Estimated by a model fitted to DFT

Within ML-estimated r²SCAN+rVV10, the cubic TaN(100)/orthorhombic RuAs2(010) interface (remark: this method failed a lab check: work of separation) is found to have a W_sep of 2 J/m².